A fitted model's guesses for materials that may not exist:

| crystal | space group | case | method | remark | result |
|---|---|---|---|---|---|
| film of SrO(100) on InGaAs2(100) [zincblende (110)] | - | - | ML-r2SCAN+rVV10 with HSE06 band edges | - | ΔEv (SrO relative to InGaAs2) -1.97 eV |
| BaMgBeGe2O7 | R3, no. 146 | Be-on-Ge antisite, under the most favorable growth conditions for the defect | ML-r2SCAN with HSE06 band edges | further charges may be stable | formation energy (EF = Eg/2) 2.10 eV |
| CaFeF4 | Cmc21, no. 36 | neutral F monovacancy, in the fluorine-rich limit | ML-r2SCAN+U | - | formation energy E_f 6.07 eV |
| NbGa3 on GaAs(001) | - | - | ML-r2SCAN meta-GGA | - | interfacial energy σ 1.08 J m⁻² |
| LaPt2B2C | I4/mmm | B and Pt on each other's sites, charge: 0 | ML-r2SCAN meta-GGA | - | total energy change on exchanging the positions of two nearby atoms 2.83 eV |
| β-AlGaO3/β-AlIn0.25Ga0.75O3 on β-AlGaO3(010) | - | - | an ML model of a dielectric-dependent hybrid + SOC | this method failed a lab check | ΔEc (β-AlIn0.25Ga0.75O3 relative to β-AlGaO3) -0.57 eV |
| PtZn on GaN(0001) | - | - | ML-r2SCAN with HSE06 band edges | this method failed a lab check | n-type Schottky barrier height 1.44 eV |
| BaPd2Be2 (103) surface | I4/mmm, no. 139 | - | ML-r2SCAN meta-GGA | - | H adsorption energy (r2SCAN) -0.47 eV |
| InAs0.25P0.75–GaAs0.75Sb0.25 heterointerface, pseudomorphic on InP(001) | - | - | ML-HSE06 + SOC | this method failed a lab check | ΔEc (GaAs0.75Sb0.25 relative to InAs0.25P0.75) 0.07 eV |
| F-43m NiMnSb(110) on F-43m CdS(110) | - | - | ML-r2SCAN+rVV10 with HSE06 band edges | this method failed a lab check | n-type Schottky barrier height 0.09 eV |
| LaRhGa2 | P21/m, no. 11 | - | ML-r2SCAN meta-GGA | - | bulk modulus B0 90 GPa |
| CrIr (001) surface | Pmma, no. 51 | - | ML-r2SCAN meta-GGA | - | E_vac − EF 4.90 eV |